Learned estimates of DFT results for possibly hypothetical materials (not simulated directly).

[an ML model of a dielectric-dependent hybrid + SOC] Ba0.5Sr0.5Zr0.25Hf0.75O3/SrZrO3 on YAl0.25Lu0.75O3(001) (remark: this method failed a lab check): conduction band step from Ba₀.₅Sr₀.₅Zr₀.₂₅Hf₀.₇₅O₃ to SrZrO₃ = 0.1 eV
[ML-r²SCAN with HSE06 band edges] LuSc3O6 (space group Pcca), Cl on O's site, in the growth that favours it most (remark: further charges may be stable): formation energy with the Fermi level at midgap = 0.6 eV
[ML-DFT-r2SCAN] amorphous Zn83Mg17 oxide (remark: a learned potential made the glass): zero-frequency dielectric constant = 11
[ML-r²SCAN+rVV10] In₂₆GeTe₃Se₅S₂₁ (space group R3m, no. 160): B0 = 29 GPa
[ML-r²SCAN+rVV10 with HSE06 band edges] Amm2 BaTiO₃ (100)/R3̄m Al₄C₃ (0001): valence band step from Al₄C₃ to BaTiO₃ = -2.7 eV
[ML-r²SCAN+rVV10] amorphous ZrAsTeS (atomic ratio Zr:As:Te:S = 8:20:56:16) (remark: a learned potential made the glass): ρ = 5.1 g/cm^3
[ML-r²SCAN+rVV10 with HSE06 band edges] monolayer SnSe2 on Cu3Au(111) (remark: this method failed a lab check): electron Schottky barrier = 0.0 eV
[ML-DD-RSH-CAM] MgAl₄S₇ (space group C2, no. 5): predicted band-gap energy = 4.9 eV
[ML-r²SCAN+U] LiMn₂F₆ (space group P4₂nm, no. 102), at 300 K: lattice thermal conductivity κl in the absence of isotopic disorder = 3.0 W/m·K
[ML-r²SCAN+rVV10] K3Zn2ICl6 (space group P3m1): effective hole mass = 2.0 mₑ
[ML-DFT-r2SCAN] Ti₃Ga₄Al (space group Pmma, no. 51): predicted band-gap energy = 0.0 eV
[ML-DFT-r2SCAN] Ca₂MgSn(203) slab (space group P4/mmm, no. 123): E_surf = 0.7 J/m²
[ML-DFT-r2SCAN] SnFeZn2 (space group I4/mmm): Drude plasma frequency = 3.8 eV
[ML-DFT-r2SCAN] Sc₃Ge(110) slab (space group P4₂/n, no. 86): work function φ = 3.1 eV
[ML-DFT-r2SCAN] Ir₃Pt/a-Al₂O₃ (remark: a learned potential made the glass): unrelaxed work of separation = 1.3 J/m²
[ML-DFT-r2SCAN] Hf (space group P6₃/mmc, no. 194), dilute P dopant: solution enthalpy referenced to the pure solute element = -0.8 eV
[ML-DFT-r2SCAN] rutile RuO₂, neutral oxygen vacancy (V_{O}), O-rich: E_f = 3.9 eV
[ML-DFT-r2SCAN] Y₂NbAg₂ (space group Immm, no. 71): Drude plasma frequency = 3.3 eV
[ML-HSE06 + SOC] GaAs₀.₆₈₇₅P₀.₁₈₇₅Sb₀.₁₂₅/In₀.₁₂₅Al₀.₁₈₇₅Ga₀.₆₈₇₅As heterojunction, strained to Si (001) (remark: this method failed a lab check): valence band step from In₀.₁₂₅Al₀.₁₈₇₅Ga₀.₆₈₇₅As to GaAs₀.₆₈₇₅P₀.₁₈₇₅Sb₀.₁₂₅ = 0.2 eV
[ML-DFT-r2SCAN] MgMn₅V₄Si₂O₁₆ (space group P1̄, no. 2) (remark: without LO-TO splitting): highest phonon wavenumber at q = 0 (without LO–TO splitting) = 839 1/cm
[ML-r²SCAN+rVV10] BaBAlS₄(100) slab (space group P4/nbm, no. 125): valence band maximum below the vacuum level = 6.2 eV
[ML-DD-RSH-CAM] BaZnPF (space group P4/nmm, no. 129), carbon at the phosphorus position (C_{P}) (remark: further charges may be stable): (0/1-) thermodynamic transition level above the valence band edge = 1.0 eV
[ML-DFT-r2SCAN] Pd (space group Fm-3m), dilute Cu solute: solution enthalpy referenced to the pure solute element = -0.2 eV
[ML-DFT-HSE06] MgSnO₂F₂ (space group Pmma, no. 51): ε_inf = 2.8